Surrogate-model predictions for possibly hypothetical materials.

ML-r²SCAN run on bismuth trifluoride [C2/m] finished: high-frequency dielectric constant ε∞ (r2SCAN) = 3.37
ML-r²SCAN run on Nb3 O8 Te1 Ti4 Zn1 [C2/m] finished: ωp = 2.54 eV
ML-GGA-PBEsol run on Pd5Cd5Sb [I4mm] finished: compression modulus = 122 GPa
ML-r²SCAN run on Sm3Lu [P63/mmc] finished: shear modulus = 22.5 GPa
ML-HSE run on Cu1 Mg1 Nd2 O2 Sb2 [P-4m2] finished: formation energy from the elements = -1.87 eV per atom
ML-r2SCAN+rVV10 run on amorphous Zr-Ti-Ta-O (cation ratio Zr:Ti:Ta = 47:47:6) (remark: a learned potential made the glass) finished: formation energy per atom = -3.46 eV per atom
ML-r2SCAN+rVV10 run on Cl4 Mg1 Na2 [I4/mmm] finished: average electron effective mass = 0.41 m0
ML-HSE06 + spin-orbit coupling run on In0.3125Al0.3125Ga0.375As0.3125Sb0.6875/In0.5Ga0.5As0.875P0.125 heterostructure, (001) orientation, at the in-plane lattice constant of InP (remark: this method failed a lab check) finished: ΔEc (In0.5Ga0.5As0.875P0.125 relative to In0.3125Al0.3125Ga0.375As0.3125Sb0.6875) = -0.69 eV
ML-HSE06 + spin-orbit coupling run on AlAs0.5625P0.4375/Al0.25Ga0.75As0.375P0.625 heterostructure, (001) orientation, at the in-plane lattice constant of AlP0.8125Sb0.1875 (remark: this method failed a lab check) finished: ΔEv (AlAs0.5625P0.4375 relative to Al0.25Ga0.75As0.375P0.625) = -0.39 eV
ML-HSE run on ordered Mg0.5Zn0.5Te0.6S0.4 [P-4m2] finished: predicted energy band gap = 2.28 eV
ML-r2SCAN+rVV10 run on amorphous Zn-doped Ta2O5 (21 cation % Zn) (remark: a learned potential made the glass) finished: material density = 7.44 g/cm^3
ML-r²SCAN run on C11H11NO4 [P21] (remark: without LO-TO splitting) finished: highest optical phonon frequency at Γ = 3285 1/cm
ML-r2SCAN+rVV10 run on amorphous Si0.375C0.403N0.222:H (28 at.% H, 2.722 g/cm3) (remark: a learned potential made the glass) finished: formation energy per atom = -0.20 eV per atom
ML-r²SCAN run on Fe2 Ge2 O19 Sr3 Y6 [P21/c] finished: high-frequency dielectric constant ε∞ (r2SCAN) = 4.11
ML-r²SCAN run on Sn4 Ti1 Y2 Zn3 [Cmcm], (112) slab finished: WF = 4.13 eV
ML-r2SCAN with HSE06 band edges run on Cu3 Nb1 S2 Se2 [Cmm2], Ti atom occupying a Nb lattice site (remark: further charges may be stable) finished: (0/-) CTL above the VBM = 0.27 eV
ML-r²SCAN run on Fe2 In1 Nb2 Sc1 [P4/nmm] finished: shear modulus = 50 GPa
an ML model of a learned potential run on amorphous germanium-antimony-tellurium (6 at.% Ge, 11 at.% Sb and 83 at.% Te) finished: mass density ρm = 5.86 g/cm^3
ML-r2SCAN and r2SCAN+rVV10 run on Al1 Br6 Li1 Rb2 [P-3m1] finished: electronic dielectric constant = 3.00
ML-r2SCAN+rVV10 with HSE06 band edges run on Cmcm ScGe(001) on Fm-3m SrS(100) (remark: this method failed a lab check) finished: n-SBH = 0.71 eV
ML-HSEsol run on ordered Zn0.75Cd0.25Pt2 [R-3] finished: predicted energy band gap = 0.00 eV
ML-r²SCAN run on Ba2 S4 Si3 [Cm] finished: shear modulus = 19.9 GPa
ML-r²SCAN run on Ge1 N1 Na1 Se1 [Ima2], (110) slab finished: ionisation energy = 4.98 eV
ML-r2SCAN with HSE06 band edges run on NbN on Si (100) (remark: this method failed a lab check) finished: n-SBH = 0.61 eV